These calculated values have been blurred a little, so none is exact.

The migration barrier in the (0 0 1) plane that approximate r²SCAN assigns to sulfur diffusing interstitially in hexagonal lanthanum sesquioxide (P3̄m1, 2+ charge state) is about 1.36 eV.
The approximate r²SCAN interfacial segregation energy (Si bulk reference) for B in place of Ge or Si at the interface of Si0.5Ge0.5 on Si(111) (1.95×10¹⁴ per cm²) (remark: the alloy is an ordered stand-in) is about -0.20 eV.
This section concerns Se in place of As at the interface of Al0.25Ga0.75As on GaAs(001) (1.56×10¹⁴ per cm²), whose energy for As-site substitution in the second GaAs atomic layer with respect to the main interfacial site in approximate HSE06 is about 0.04 eV.
For vacancy-assisted diffusion of substitutional boron on silicon sites in 3C-carborundum (F4̄3m, neutral charge state, unpaired electrons: 1), approximate HSE06 gives the 3D migration barrier as about 7.34 eV.
The predicted complex binding energy for neutral defects (energy cost of separating the pair) for a complex of a nitrogen interstitial and an oxygen interstitial in Si (elemental silicon), using approximate HSE06, is about 2.04 eV.
The free energy of solute segregation to grain boundaries that approximate r²SCAN assigns to barium in ruthenium at 850 K is -1.17 eV.
The complex binding energy for neutral defects (energy cost of separating the pair) for a complex of a nitrogen-for-carbon substitution and a nitrogen-for-carbon substitution in 3C-carborundum (F4̄3m), according to approximate HSE06, is -0.70 eV.
The entry for the GaAs/Ge(110) heterojunction with Br incorporated interstitially at the interface (2D concentration of 1.46×10¹⁴ atoms per cm²) (remark: another sort of site lies lower) records the approximate HSE06 interfacial segregation energy (Ge bulk reference) as -0.31 eV.
With the approximate r²SCAN functional, the relative energy of the most stable configuration found at 4.37 Å separation (q = +2, closest pair set to zero) for a complex of an oxygen-for-nitrogen substitution and a silicon-for-aluminum substitution in AlN (aluminium nitride) works out to -0.7 eV.
In the case of Ia-3 Dy2O3(110) on Fm-3m PbSe(110) (remark: 4f levels left out), the band offset VBM(film) − VBM(substrate) from approximate r2SCAN+rVV10 with HSE06 band edges is -2.44 eV.
Question: For vacancy-assisted diffusion of substitutional aluminum on gallium sites in β-gallium sesquioxide (C2/m, 3- charge state) (remark: r2SCAN's barrier changed by -0.31 eV from the smaller supercell to the larger, so it may not be converged in the cell's size), what is the E_m (3D, upper bound) in approximate r²SCAN? Answer: about 2.4 eV.
For N migration by the vacancy mechanism in ZnSe (F-43m, zinc-blende, on Se's site, paired with a vacancy of Se, charge -1), the highest transition-state energy among solute hops expected from approximate HSE06 is about 2.71 eV.
According to approximate r²SCAN, the 3D migration barrier for silicon diffusing interstitially in cuprite red copper oxide (Pn3̄m, neutral charge state) (remark: The search reached its limit of time before it had tried every likely hop, so a lower path is likelier than usual; The lowest form's or the saddle's largest moves, in the smaller cell and then in HSE06, add up to over 0.8 Å, so HSE06's value is less sure) equals about 2.68 eV.
Estimated complex binding energy for Fermi level at the host's own trapped hole's level (energy cost of separating the pair) for a complex of a magnesium-for-zirconium substitution and a nitrogen-for-oxygen substitution in monoclinic zirconium(IV) oxide (P2₁/c) (remark: Mg_Zr–N_O(+5) has rearranged away from the named sites; Mg_Zr–N_O(+5) may not be converged; the host may rearrange around Mg_Zr(+2)) (approximate HSE06): 2.42 eV.
